Estimates for ideal, clean interfaces

Within surrogate r2SCAN+rVV10, cubic Pd3Sn(100) on tetragonal CdZnTe2(001) [zincblende (100)] (remark: this method failed a lab check: work of separation) is found to have a separation work of 1.73 J/m2.
monoclinic Cu2GeS3(010) on rhombohedral Y6WO12(10-11) was studied in surrogate r2SCAN+rVV10, where its separation work equals 1.12 J/m2.
Within surrogate r2SCAN+rVV10, hexagonal TaB2(10-12) on rhombohedral Y2C(0001) is found to have a separation work of 3.01 J/m2.
P63/mmc Ti2GaC(0001) on R-3m PtCoO2(0001) was studied in surrogate r2SCAN+rVV10, where its separation work equals 7.29 J/m2.
monoclinic LuNbO4(010) on cubic LiCl(100) was studied in surrogate r2SCAN+rVV10, where its separation work equals 0.93 J/m2.
orthorhombic Y4C5(010) on monoclinic TiS3(101) was studied in surrogate r2SCAN+rVV10 (remark: this method failed a lab check: work of separation), where its separation work equals 2.41 J/m2.
rhombohedral KHoS2(0001) on cubic Rb2PtCl6(111) was studied in surrogate r2SCAN+rVV10, where its separation work equals 0.39 J/m2.
Within surrogate r2SCAN+rVV10, P4/mbm Hf3Si2(100) on P63mc InN(10-10) (remark: this method failed a lab check: work of separation) is found to have a separation work of 3.23 J/m2.
cubic Ir(100) on cubic YbHg(111) was studied in surrogate r2SCAN+rVV10, where its separation work equals 3.45 J/m2.
cubic Rh(110) on orthorhombic PtF4(100) was studied in surrogate r2SCAN+rVV10 (remark: this method failed a lab check: work of separation), where its separation work equals 1.85 J/m2.
Within surrogate r2SCAN+rVV10, P-4m2 AlGaAs2(112) [zincblende (110)] on R-3m KYS2(10-14) is found to have a separation work of 0.6 J/m2.
orthorhombic CaTi2O4(001) on SiO2(001) (I-42d) was studied in surrogate r2SCAN+rVV10 (remark: this method failed a lab check: work of separation), where its separation work equals 2.27 J/m2.
Within surrogate r2SCAN+rVV10, rhombohedral HgIn(01-12) on cubic HfIr3(111) is found to have a separation work of 2.76 J/m2.
tetragonal MoB(001) on hexagonal Co(10-11) was studied in surrogate r2SCAN+rVV10, where its separation work equals 5.36 J/m2.
cubic Rh(110) on cubic PrHg(111) was studied in surrogate r2SCAN+rVV10, where its separation work equals 4.01 J/m2.
Within surrogate r2SCAN+rVV10, cubic PbS(111) on hexagonal SrIn2P2(0001) is found to have a separation work of 0.77 J/m2.
Within surrogate r2SCAN+rVV10, orthorhombic Ag2SO4(001) on monoclinic MnPS3(001) is found to have a separation work of 0.44 J/m2.
monoclinic SrBi2O4(100) on orthorhombic BaCeO3(001) was studied in surrogate r2SCAN+rVV10, where its separation work equals 0.52 J/m2.
Within surrogate r2SCAN+rVV10, cubic CuAu3(110) on cubic V3Si(100) is found to have a separation work of 3.59 J/m2.
hexagonal SrAgP(10-10) on cubic ZnGa2O4(110) was studied in surrogate r2SCAN+rVV10, where its separation work equals 0.98 J/m2.
Pm-3m HfIr3(100) on Fm-3m PtSn2(111) was studied in surrogate r2SCAN+rVV10, where its separation work equals 2.97 J/m2.
W(110) (Im-3m) on cubic ZrW2(110) was studied in surrogate r2SCAN+rVV10, where its separation work equals 5.47 J/m2.
Within surrogate r2SCAN+rVV10, cubic SiGe(110) on monoclinic In6S7(100) is found to have a separation work of 1.6 J/m2.
Within surrogate r2SCAN+rVV10, cubic ZrMo2(110) on cubic GaN(110) (remark: this method failed a lab check: work of separation) is found to have a separation work of 3.69 J/m2.